# Predictions of a model fitted to DFT (not first-principles results)

Q: What does ML-r2SCAN+rVV10 give for amorphous Ta0.52W0.48O2.74 (remark: a learned potential made the glass)?
A: The energy of formation from the elements is -2.61 eV atom⁻¹.

Task: estimate the ML-r²SCAN result for amorphous Co0.74Ni0.19W0.07 (remark: a learned potential made the glass).
Answer: energy of formation from the elements 0.16 eV atom⁻¹

Q: What does ML-r²SCAN give for amorphous Co0.81W0.07B0.12 (remark: a learned potential made the glass)?
A: The energy of formation from the elements is 0.12 eV atom⁻¹.

Task: estimate the ML-r2SCAN+rVV10 result for amorphous Ge0.42Si0.29Te0.29 (remark: a learned potential made the glass).
Answer: energy of formation from the elements 0.12 eV atom⁻¹

Task: estimate the ML-r2SCAN+rVV10 result for amorphous Pb53Bi47 oxide (remark: a learned potential made the glass).
Answer: energy of formation from the elements -1.23 eV atom⁻¹

Q: What does ML-r2SCAN+rVV10 give for amorphous Zr0.68Hf0.18Ge0.14O2 (remark: a learned potential made the glass)?
A: The energy of formation from the elements is -3.41 eV atom⁻¹.

Q: What does ML-r2SCAN+rVV10 give for amorphous Nb48In45Zr7 oxide (remark: a learned potential made the glass)?
A: The energy of formation from the elements is -2.54 eV atom⁻¹.

Q: What does ML-r2SCAN+rVV10 give for amorphous Nb0.48H0.52 (density 1.650 g/cm³) (remark: a learned potential made the glass)?
A: The energy of formation from the elements is -0.16 eV atom⁻¹.

Q: What does ML-r2SCAN+rVV10 give for amorphous S76Sr16B8 oxide (remark: a learned potential made the glass)?
A: The energy of formation from the elements is -2.04 eV atom⁻¹.

Q: What does ML-r²SCAN give for amorphous Co0.73B0.14P0.13 (remark: a learned potential made the glass)?
A: The energy of formation from the elements is -0.07 eV atom⁻¹.

Task: estimate the ML-r2SCAN+rVV10 result for amorphous In53Ga34Sn13 oxide (remark: a learned potential made the glass).
Answer: energy of formation from the elements -1.85 eV atom⁻¹

Q: What does ML-r2SCAN+rVV10 give for amorphous Ge0.15As0.16Sb0.03Te0.66 (remark: a learned potential made the glass)?
A: The energy of formation from the elements is 0.08 eV atom⁻¹.

Q: What does ML-r2SCAN+rVV10 give for amorphous Al0.54H0.46 (density 1.506 g/cm³) (remark: a learned potential made the glass)?
A: The energy of formation from the elements is -0.13 eV atom⁻¹.

Task: estimate the ML-r2SCAN+rVV10 result for amorphous Si0.43Y0.29Mg0.28O1.575 (remark: a learned potential made the glass).
Answer: energy of formation from the elements -3.27 eV atom⁻¹

Q: What does ML-r2SCAN+rVV10 give for amorphous Ba0.69Sr0.31 (remark: a learned potential made the glass)?
A: The energy of formation from the elements is -0.10 eV atom⁻¹.

Q: What does ML-r2SCAN+rVV10 give for amorphous As0.15Te0.47Se0.38 (remark: a learned potential made the glass)?
A: The energy of formation from the elements is 0.08 eV atom⁻¹.

Task: estimate the ML-r2SCAN+rVV10 result for amorphous Sn50Al19In18Ga13 oxide (remark: a learned potential made the glass).
Answer: energy of formation from the elements -2.03 eV atom⁻¹

Q: What does ML-r2SCAN+rVV10 give for amorphous Ge0.17Te0.31Se0.52 (remark: a learned potential made the glass)?
A: The energy of formation from the elements is -0.06 eV atom⁻¹.

Task: estimate the ML-r²SCAN result for amorphous Ta0.17B0.73P0.1 (remark: a learned potential made the glass).
Answer: energy of formation from the elements -0.15 eV atom⁻¹

Q: What does ML-r2SCAN+rVV10 give for amorphous Nb0.38Si0.24Al0.22W0.16O2.24 (remark: a learned potential made the glass)?
A: The energy of formation from the elements is -2.77 eV atom⁻¹.

Q: What does ML-r2SCAN+rVV10 give for amorphous Hf63Ti24Y13 oxide (remark: a learned potential made the glass)?
A: The energy of formation from the elements is -3.67 eV atom⁻¹.

Task: estimate the ML-r²SCAN result for amorphous Fe0.64Co0.11P0.25 (remark: a learned potential made the glass).
Answer: energy of formation from the elements -0.16 eV atom⁻¹

Q: What does ML-r2SCAN+rVV10 give for amorphous B16Te35S49 (remark: a learned potential made the glass)?
A: The energy of formation from the elements is -0.22 eV atom⁻¹.

Task: estimate the ML-r2SCAN+rVV10 result for amorphous Ti0.82Zr0.11Ta0.07O2.04 (remark: a learned potential made the glass).
Answer: energy of formation from the elements -3.32 eV atom⁻¹

Task: estimate the ML-r2SCAN+rVV10 result for amorphous Si63Hf37 oxynitride with 50% N (remark: a learned potential made the glass).
Answer: energy of formation from the elements -2.20 eV atom⁻¹

Task: estimate the ML-r2SCAN+rVV10 result for amorphous Ga74Ge26 at 1.919 g/cm³ (remark: a learned potential made the glass).
Answer: energy of formation from the elements 0.19 eV atom⁻¹

Q: What does ML-r2SCAN+rVV10 give for amorphous Ta63La21Al16 oxide (remark: a learned potential made the glass)?
A: The energy of formation from the elements is -3.23 eV atom⁻¹.

Task: estimate the ML-r2SCAN+rVV10 result for amorphous Nb0.38Ta0.31Zr0.23Y0.08O2.305 (remark: a learned potential made the glass).
Answer: energy of formation from the elements -3.15 eV atom⁻¹

Q: What does ML-r2SCAN+rVV10 give for amorphous silicon aluminum boron oxynitride (Al/(Si+Al+B) = 0.23, B/(Si+Al+B) = 0.11, N/(N+O) = 0.39) (remark: a learned potential made the glass)?
A: The energy of formation from the elements is -2.14 eV atom⁻¹.

Q: What does ML-r2SCAN+rVV10 give for amorphous Si75P13Zr12 oxide (remark: a learned potential made the glass)?
A: The energy of formation from the elements is -2.95 eV atom⁻¹.

Task: estimate the ML-r2SCAN+rVV10 result for amorphous Te59Bi28Al13 oxide (remark: a learned potential made the glass).
Answer: energy of formation from the elements -1.41 eV atom⁻¹

Task: estimate the ML-r2SCAN+rVV10 result for amorphous La47Si37B16 oxide (remark: a learned potential made the glass).
Answer: energy of formation from the elements -3.35 eV atom⁻¹